Please note that all values here are machine-learned estimates of the indicated method's results, not actual calculations or measurements. Some random noise has been added.

This section concerns an interstitial Ru atom at the junction of Ru and Ge(111) (remark: an idealized interface), whose segregation energy (energy change on moving the dopant from inside the semiconductor to its most stable interface site) in ML-predicted r2SCAN is -1.9 eV.
We consider an interface between Rh2Sn and Si(111) containing one Hf atom in an interstitial position (remark: an idealized interface), for which the ML-predicted r2SCAN interfacial segregation energy is -2.8 eV.
Note that the ML-predicted r2SCAN solute segregation energy (energy with the dopant at its preferred interface site less that with it in the semiconductor) for substitutional Al on the Si site at the interface between La and SiGe(110) (remark: an idealized interface) is about -0.8 eV.
The predicted energy of segregation (dopant at the optimal interface site minus dopant in the semiconductor) for one Zr atom in an interstitial position at an interface site in the VNi2 (relaxed from COD 1523674)/Ge(001) stack (remark: an idealized interface), using ML-predicted r2SCAN, is -1.93 eV.
For a single Nb interstitial at an interface site in the La5Si3/Ge(001) stack (remark: an idealized interface), ML-predicted r2SCAN gives the interface segregation energy as -2.2 eV.
The ML-predicted r2SCAN number for the segregation energy of one Zr atom in an interstitial position placed at the HfN-on-Si(110) interface (remark: an idealized interface) is -1.2 eV.
With the ML-predicted r2SCAN functional, the segregation energy per atom (most stable interface position minus a position inside the semiconductor) for interstitial H at the interface of amorphous Sc2O3 on Si3Ge(001) (remark: an idealized interface; a learned potential made the glass) works out to -0.55 eV.
If ML-predicted r2SCAN is used for F at an interstitial site at the interface between Sc3In and Si(110) (remark: an idealized interface), the resulting segregation energy (energy change on moving the dopant from inside the semiconductor to its most stable interface site) is -2.30 eV.
System: Be on a host lattice site placed at the TiIr3-on-Si(001) interface (remark: an idealized interface); functional: ML-predicted r2SCAN; segregation energy per atom (most stable interface position minus a position inside the semiconductor): -2.5 eV.
For Sc at an interstitial site at the junction of La5Si3 (relaxed from COD 1531377) and Si(001) (remark: an idealized interface), ML-predicted r2SCAN gives the interfacial segregation energy (energy at the preferred interface site, taking the semiconductor interior as zero) as -1.91 eV.
Using ML-predicted r2SCAN, we find that the energy of segregation (dopant at the optimal interface site minus dopant in the semiconductor) for Cr3Si on Si(001) with one Cr atom in an interstitial position at the interface (remark: an idealized interface) is -2.1 eV.
For a system consisting of Mo at an interstitial site at an interface site in the YSi/SiGe(001) stack (remark: an idealized interface), the ML-predicted r2SCAN bulk-to-interface segregation energy is -3.2 eV.
ML-predicted r2SCAN | C substituting for Si at the interface between Sc and Si(001) (remark: an idealized interface) | dopant segregation energy | about -0.97 eV
When Zr at an interstitial site placed at the Cr3Si-on-SiGe(001) interface (remark: an idealized interface) is treated with ML-predicted r2SCAN, the best-site segregation energy (interface minus semiconductor interior) is about -2.5 eV.
For interstitial Zn at an interface site in the amorphous Sc0.8Y0.2O1.5/Si(001) stack (remark: an idealized interface; a learned potential made the glass), the segregation energy per dopant atom at the ML-predicted r2SCAN level of theory is -0.94 eV.
The entry for N on the Ge sublattice in the interfacial region of Rh (fcc)/Ge(110) (remark: an idealized interface) records the ML-predicted r2SCAN segregation energy (best interface site versus semiconductor bulk, negative values favour pile-up) as about -1.50 eV.
With ML-predicted r2SCAN, the interface segregation energy for interstitial Hf where NbGe2 meets Si(110) (remark: an idealized interface) is -3.0 eV.
